Provenance: each value below was estimated by a machine-learned model emulating the named method, and none was calculated or measured. Some random noise has been added.

Based on ML-estimated r²SCAN, the interface segregation energy (lowest-energy interface site minus semiconductor bulk site) for the Zr_i defect at the Si(111) face beneath a layer of Y<sub>3</sub>Ge<sub>5</sub> (remark: an idealized interface) is estimated at -0.6 eV.
For the relaxed interfacial work of separation for IrO<sub>2</sub>(100) (rutile structure) covered first with 1.10 ML of S and then with Ag(001) (remark: this method has passed no lab check, and failed one on pairs that react), the ML-estimated r2SCAN+rVV10 value is 1.6 J/m^2.
Here the complex binding energy (positive = bound) for neutral defects for antimony at the silicon position complexed with interstitial zirconium in zinc-blende Si0.5Ge0.5 (ordered alloy) is given by ML-estimated HSE06 as 0.0 eV.
Based on ML-estimated HSE06, the complex binding energy for neutral defects (energy cost of separating the pair) for the copper-phosphorus pair (Cu$_\text{i}$–P$_\text{O}$) in anatase titanium dioxide (I4$_{1}$/amd, tetragonal) is estimated at 2.1 eV.
System: the defect in diamond cubic Si (Fd-3m) made by adding the Pd_i defect to a monovacancy with three Sb substituted in its first shell; functional: ML-estimated HSE06; trap binding energy (last interstitial only, all species neutral, positive if trapped): about 1.9 eV.
The ML-estimated HSE06 functional places the defect binding energy (pair and separate parts all uncharged, positive means bound) for Bi substituting for Se and the B_Mo substitutional defect on neighbouring sites in ML MoSe<sub>2</sub> at about 1.5 eV.
Result for Se at a site normally held by Si at the interface that SiGe(001) forms with LaGe (remark: an idealized interface), ML-estimated r²SCAN level, interfacial dopant segregation energy: about -2.01 eV.
The value we adopt for the ML-estimated r²SCAN interface segregation energy (lowest-energy interface site minus semiconductor bulk site) of a single C atom replacing Si at the buried interface of VPt<sub>3</sub>-covered SiGe(001) (remark: an idealized interface) is -0.3 eV.
Checked the ML-estimated r²SCAN relaxed work of adhesion for the Pd(111)/MoO<sub>2</sub>(100) (tugarinovite structure) stack with N at a dose of 4.9e14 cm^-2 between the layers (remark: not checked against measurements) and got 0.95 J/m^2.
The ML-estimated r2SCAN+rVV10 functional places the relaxed separation work (lower of the values for leaving the impurity on the film or on the substrate) for a film of In(101) on N-terminated Ta<sub>2</sub>N(-12-11) (ε-Fe2N structure) with a sheet density of 8.8e14 B atoms per cm² at the interface (remark: this method has passed no lab check, and failed one on pairs that react) at 1.59 J/m^2.
In ML-estimated HSE06, the defect-defect binding energy associated with a complex of substitutional S on the Mo site and an adsorbed Ti atom at nearest-neighbour separation in ML MoTe<sub>2</sub> (remark: all defects neutral) is about 2.6 eV.
ML-estimated r2SCAN+rVV10 relaxed work of separation (cost per unit area of detaching the film, with the impurity on the more favourable face) for In(101) in contact with VB(111) (CrB structure) across an interface containing Si at a dose of 9.2e14 cm^-2 (remark: this method has passed no lab check, and failed one on pairs that react): 1.3 J/m^2.
Estimated binding energy Eb for neutral defects (energy released on pairing) for O on Ge's site next to interstitial Co in diamond-cubic Ge (Fd-3m) (ML-estimated HSE06): 1.9 eV.
In the case of the Cu(111)/Ni<sub>2</sub>Si(210) (Co2Si structure) junction incorporating a sheet density of 6.4e14 F atoms per cm² (remark: this method has passed no lab check, and failed one on pairs that react), the work of separation from ML-estimated r2SCAN+rVV10 is 1.4 J/m^2.
The relaxed work of separation (cost per unit area of detaching the film, with the impurity on the more favourable face) for the Ni(111)/MgGa<sub>2</sub>O<sub>4</sub>(001) (spinel structure) interface with 1/2 ML of B (remark: not checked against measurements), according to ML-estimated r²SCAN, is 1.87 J/m^2.
Applied to a pair made of vanadium substituting for Si and Ga substituting for Si in zinc-blende Si0.5Ge0.5 (an ordered alloy), ML-estimated HSE06 gives the binding energy (positive if they attract) (between neutral defects) as about 1.36 eV.
